Machine-learning estimates for possibly hypothetical materials

| crystal | space group | system | method | remark | result |
|---|---|---|---|---|---|
| monolayer ZrSe2 on Cu3Au(111) | - | - | ML-r²SCAN+rVV10 | - | ideal work of separation (unrelaxed) 0.89 J/m2 |
| hexagonal Sr3GaN3(0001) on hexagonal MoN(11-20) | - | - | ML-r²SCAN+rVV10 | this method failed a lab check | work of separation 2.41 J/m2 |
| AcLaInGaSe4 | R-3 | - | ML-G0W0 with spin-orbit coupling | - | predicted band gap 2.18 eV |
| Sr4Al2O6(O2) | P21/c | (100) surface | ML-r2SCAN meta-GGA | - | surface energy 0.89 J/m2 |